Estimated by a model fitted to DFT

1. HZO in Pc, Ti atom occupying a Zr lattice site neighboring a N atom occupying an O lattice site, ordered alloy phase: surrogate HSE06 E$_b$ (Fermi level at the conduction band minimum, positive means attraction) -0.54 eV
2. monoclinic ZrO2 in P21/c, As on Zr's site next to Ga on Zr's site: ML-predicted HSE06 E$_b$ (Fermi level at the host's own trapped hole's level, positive means attraction) 0.35 eV
3. diamond cubic silicon, substitutional Zn neighboring substitutional Sb: ML-estimated HSE06 E$_b$ (Fermi level at the conduction band minimum, positive means attraction) 1.2 eV
4. 2H-WSe2 in P63/mmc, N on Se's site next to P on Se's site: ML-predicted HSE06 E$_b$ (Fermi level at the conduction band minimum, positive means attraction) -0.21 eV
5. zinc-blende gallium arsenide in F-43m, Cl interstitial defect neighboring a Be atom occupying a Ga lattice site: ML-HSE06 E$_b$ (Be$_\text{Ga}$′ + Cl$_\text{i}^{•}$ → (Be$_\text{Ga}$–Cl$_\text{i}$)$^{×}$, positive means attraction) 0.82 eV
6. wurtzite aluminum nitride, Sr atom occupying an Al lattice site neighboring a Ca atom occupying an Al lattice site: surrogate HSE06 E$_b$ (Ca$_\text{Al}^{×}$ + Sr$_\text{Al}^{•}$ → (Ca$_\text{Al}$–Sr$_\text{Al}$)$^{•}$, positive means attraction) 0.51 eV
7. zircon-type hafnium silicate, La atom occupying a Si lattice site neighboring a F atom occupying an O lattice site: ML-predicted HSE06 E$_b$ (Fermi level in the middle of the gap, positive means attraction) 1.39 eV
8. alpha-quartz silica in P3$_2$21, Na interstitial defect neighboring an As atom occupying a Si lattice site: ML-predicted HSE06 E$_b$ (neutral pair from neutral constituents, positive means attraction) 4.71 eV